Estimates, from a fitted model

For each compound: ML-estimated band-gap energy [electron volts]; ML-estimated thermal conductivity [W/(m K)]; ML-estimated highest optical phonon frequency [cm⁻¹]
Tl2Al0.01Ge0.99Se3 1.4 0.351 299
cubic Fe0.34Cu0.66Cr2S4 (Fd-3m, No. 227) 0.75 2.61 392
Ca2Hg0.04O6Sb0.96Sc 3.7 3.94 754
K1.92Rb0.08BaP2S6 4.0 0.90 583
Sb0.8Au0.2I3 1.3 0.360 184
FeBiBrO2 1.9 1.64 580
As0.03V0.97Zn2BiO6 2.5 1.55 897
K2NbCuSe3.76S0.24 2.2 0.87 367
Rb1.66Ca3.04Pt4.96O16 1.6 5.2 661
orthorhombic Cl3CsH10O4 (P2_12_12, No. 18) 6.7 0.89 3066
Ba3Ta2Se8.82S0.18 1.5 0.51 299
Rh0.92Pb0.08F3 2.3 3.36 576
Na2NiMo2O8 2.6 2.31 921
monoclinic MnC2(ON)2 (C2/m, No. 12) 4.7 3.51 2210
Al0.9Ga0.1P0.8Sb0.2 1.8 11.7 455
Te4Er2Hg 0.75 0.84 172
K1.25Bi7.25Pb3.46Ba0.04Se15 0.47 0.64 168
Pb2Co4O9F2 1.5 3.73 756
NaGdTe2 2.1 1.42 159
PrTeCl 1.7 1.33 212
CuHg2Cl2O6 3.0 1.00 983
ordered Sr0.5Ca0.5H2 3.8 3.94 1181
MnSn3P3 (Cm) 0.54 4.04 327
SrSmSeO3 3.3 2.18 622